Rough figures, taken from calculations and perturbed at random.

The approximate r²SCAN (Ansatz, on a learned potential's structure, mesh ang: 32) data give the grain boundary segregation energy per defect for a (101̄1) grain boundary in Ru with interstitial C at site 3 and substitutional C at the loose site (2-fold supercell) as about -0.02 eV.
Going by approximate HSE06 (VASP, on a learned potential's structure, coarse mesh), the grain boundary segregation energy per defect for the O-segregated Σ13(134) molybdenum grain boundary (interstitial position 1) should be about -2.74 eV.
If you need the grain boundary segregation energy per defect for a Σ27(115) grain boundary in Cu with C in hole 1 and O for its roomy atom and its tight atom taken out, approximate r²SCAN (Ansatz, relaxing) gives about -1.38 eV.
Applied to a Σ3 twist (110) grain boundary in Mo with S for its roomy atom, approximate r2SCAN gives the grain boundary segregation energy per defect as about -1.47 eV.
The table lists the approximate r²SCAN (VASP, on a learned potential's structure, cutoff ev: 450, mesh ang: 32) grain boundary segregation energy per defect for the C-decorated Cu Σ5(310) grain boundary (one C atom in each of interstitial voids 1 and 2) as about -0.67 eV.
Note that the approximate r²SCAN (Ansatz, on a learned potential's structure, mesh ang: 32) grain boundary segregation energy per defect for a (213̄0) ruthenium grain boundary (form 2) containing an interstitial carbon impurity at position 1 is about -1.3 eV.
In the case of the Rh Σ3(112) GB with two Cl interstitials (sites 1 and 3), the grain boundary segregation energy per defect from approximate r²SCAN (VASP, on a learned potential's structure, cutoff ev: 450, mesh ang: 32, semicore: True) is about -1.67 eV.
The approximate LDA (VASP, on a learned potential's structure, mesh ang: 21) functional places the grain boundary segregation energy per defect for the Ir Σ17(223) GB with interstitial H (site 2) and C (site 3) and substitutional N (loose site) and P (tight site) at about -0.8 eV.
Within approximate r²SCAN (VASP, on a learned potential's structure, cutoff ev: 450, mesh ang: 32), the grain boundary segregation energy per defect for a Σ3(112) Cu bicrystal with O inserted at grain-boundary interstitial site 3 (2× supercell) comes to -1.3 eV.
For the O-doped Cu Σ17(410) grain boundary (spacious substitutional site), the approximate HSE06 (Ansatz, on a learned potential's structure, coarse mesh) grain boundary segregation energy per defect is about -1.1 eV.
In this work, the grain boundary segregation energy per defect for a 2-fold supercell of the molybdenum Σ7(123) grain boundary with the atom at the tight site removed at the approximate r2SCAN level is about -1.5 eV.
Density functional theory with approximate r2SCAN puts the grain boundary segregation energy per defect for the Ru grain boundary on (112̄4) with interstitial hole 3 occupied by S at -3.15 eV.
In this work, the grain boundary segregation energy per defect for a Σ11(113) grain boundary in Co with N in hole 1 and Si for its tight atom, in a 2-fold cell at the approximate r²SCAN (Ansatz, relaxing) level is about -0.31 eV.
The value we adopt for the approximate r2SCAN grain boundary segregation energy per defect of the C-decorated Mo Σ5(310) grain boundary (one C atom in each of interstitial voids 1 and 3) is about -1.72 eV.
Going by approximate r²SCAN (Ansatz, on a learned potential's structure, mesh ang: 32), the grain boundary segregation energy per defect for a Σ3(112) boundary in molybdenum containing an interstitial oxygen impurity at site 1 should be -1.67 eV.
